Machine-learning estimates, not calculations

Compound, Functional, Remark, Result
film of Ti6O(0001) [P-31c] on lithium(110) [Im-3m], ML-r2SCAN+rVV10, -, work of interfacial separation 2.04 J m⁻²
film of tantalum nitride (100) [Fm-3m] on lithium peroxide (10-10) [P63/mmc], ML-r2SCAN+rVV10, this method failed a lab check: work of separation, work of interfacial separation 4.52 J m⁻²
Fd-3m LaMg2(111) on P6/mmm TiB2(10-12), ML-r2SCAN+rVV10, -, work of interfacial separation 3.11 J m⁻²
film of ScPt3(110) [Pm-3m] on zirconium(0001) [P63/mmc], ML-r2SCAN+rVV10, -, work of interfacial separation 5.62 J m⁻²
film of copper(110) [Fm-3m] on titanium trialuminide (001) [I4/mmm], ML-r2SCAN+rVV10, -, work of interfacial separation 3.28 J m⁻²
Cmcm Hf3AlN(021) on I4/mmm Na2HgO2(001), ML-r2SCAN+rVV10, this method failed a lab check: work of separation, work of interfacial separation 2.45 J m⁻²
film of platinum monogermanide (001) [Pnma] on dimolybdenum boride (101) [I4/mcm], ML-r2SCAN+rVV10, -, work of interfacial separation 3.49 J m⁻²
film of praseodymium niobate (22-1) [C2/c] on potassium tetrachloropalladate(II) (100) [P4/mmm], ML-r2SCAN+rVV10, -, work of interfacial separation 0.48 J m⁻²
P-6m2 WC(10-10) on Pbca ZnAs(001), ML-r2SCAN+rVV10, this method failed a lab check: work of separation, work of interfacial separation 1.63 J m⁻²
film of Pm(0001) [P63/mmc] on Nb3Te(100) [Pm-3n], ML-r2SCAN+rVV10, -, work of interfacial separation 2.82 J m⁻²
Pb(001) on Sb2O3(100) (valentinite structure), ML-r2SCAN+rVV10, this method failed a lab check: a work of adhesion's change between two substrates, work of separation (WoS) 0.22 J m⁻²
film of CoSn(0001) [P6/mmm] on thorium silicate (110) [I41/amd], ML-r2SCAN+rVV10, this method failed a lab check: work of separation, work of interfacial separation 0.98 J m⁻²
film of YbIn(100) [Pm-3m] on Co2FeAl(100) [Fm-3m], ML-r2SCAN+rVV10, -, work of interfacial separation 3.18 J m⁻²
film of silicon ditelluride (10-10) [P-3m1] on tantalum(100) [Im-3m], ML-r2SCAN+rVV10, -, work of interfacial separation 3.5 J m⁻²
film of Hf2Ge(112) [I4/mcm] on magnesium fluoride (101) [P42/mnm], ML-r2SCAN+rVV10, this method failed a lab check: work of separation, work of interfacial separation 1.1 J m⁻²
film of terbium arsenide (100) [Fm-3m] on germanium telluride (110) [Fm-3m], ML-r2SCAN+rVV10, this method failed a lab check: work of separation, work of interfacial separation 0.7 J m⁻²
film of YGe3(010) [Cmcm] on antimony(01-15) [R-3m], ML-r2SCAN+rVV10, -, work of interfacial separation 1.55 J m⁻²
film of nickel monoaluminide (110) [Pm-3m] on SrTl(110) [Pm-3m], ML-r2SCAN+rVV10, -, work of interfacial separation 1.85 J m⁻²
film of Nb3Si(100) [P42/n] on potassium(110) [Im-3m], ML-r2SCAN+rVV10, -, work of interfacial separation 0.91 J m⁻²
film of SiGe(110) [F-43m] on magnesium silicide (110) [Fm-3m], ML-r2SCAN+rVV10, -, work of interfacial separation 1.79 J m⁻²
film of cobalt disilicide (111) [Fm-3m] on silver(111) [Fm-3m], ML-r2SCAN+rVV10, -, work of interfacial separation 2.27 J m⁻²
film of Ti5Se4(110) [I4/m] on trimolybdenum silicide (100) [Pm-3n], ML-r2SCAN+rVV10, -, work of interfacial separation 1.95 J m⁻²
film of yttrium monosilicide (001) [Cmcm] on LuIr2(110) [Fd-3m], ML-r2SCAN+rVV10, -, work of interfacial separation 3.42 J m⁻²
film of yttrium phosphide (100) [Fm-3m] on potassium bromide (100) [Fm-3m], ML-r2SCAN+rVV10, this method failed a lab check: work of separation, work of interfacial separation 0.27 J m⁻²